ML-r²SCAN predicts that lanthanum zirconium oxide (space group C2/m) (at 300 K) has a monoisotopic lattice thermal conductivity of 4.5 W/m·K.
ML-r2SCAN+rVV10 predicts that Li2ZnSnS4 (space group I-42m) (at 300 K) has a monoisotopic lattice thermal conductivity of 11.9 W/m·K.